Machine-learning estimates, not calculations

ML-r2SCAN gives P migration by the interstitial mechanism in MoS2 (P63/mmc) (bulk 2H, charge 0) a migration barrier of 0.83 eV. ML-predicted r2SCAN predicts that Ge migration by the interstitial mechanism in LaAlO3 (R-3c) (rhombohedral, charge +4) has a migration barrier of 1.91 eV. estimated r2SCAN gives the Lu–vacancy pair moving on the Mo sublattice in bcc Mo a migration barrier of 1.65 eV. estimated r2SCAN gives Ni hopping between interstitial positions in tetragonal SrTiO3 (doubly positive) a migration barrier of 2.06 eV. ML-estimated r2SCAN gives P migration by the interstitial mechanism in SiC (F-43m) (3C, charge +3) a migration barrier of 2.48 eV. estimated HSE06 predicts that S hopping between interstitial positions in monoclinic HfO2 (net charge 0) has a migration barrier of 1.68 eV. ML-r2SCAN predicts that Si migration by the vacancy mechanism in Al2O3 (C2/m) (θ-phase, on O's site, paired with a vacancy of O, charge -2) has a migration barrier of 4.32 eV. estimated HSE06 gives P hopping between interstitial positions in bixbyite Y2O3 (net charge +5) a migration barrier of 2.76 eV. estimated r2SCAN gives Fe hopping between interstitial positions in tetragonal ZrO2 (net charge +4) a migration barrier of 2.32 eV. ML-r2SCAN gives the Ta–vacancy pair moving on the Sc sublattice in bixbyite Sc2O3 (singly negative) a migration barrier of 3.13 eV. surrogate r2SCAN predicts that B hopping between interstitial positions in α-quartz GeO2 (singly positive) has a migration barrier of 1.76 eV. ML-r2SCAN predicts that Sn hopping between interstitial positions in β-Si3N4 (singly positive) has a migration barrier of 0.18 eV. surrogate r2SCAN gives the Lu–vacancy pair moving on the In sublattice in bixbyite In2O3 (triply negative) a migration barrier of 2.52 eV. estimated r2SCAN gives the Nb–vacancy pair moving on the Cd sublattice in zinc-blende CdTe (singly negative) a migration barrier of 1.41 eV. surrogate r2SCAN predicts that the Y–vacancy pair moving on the Ca sublattice in fluorite-type CaF2 (singly negative) has a migration barrier of 2.73 eV. ML-predicted r2SCAN predicts that the Zr–vacancy pair moving on the Ga sublattice in wurtzite GaN (doubly negative) has a migration barrier of 2.37 eV.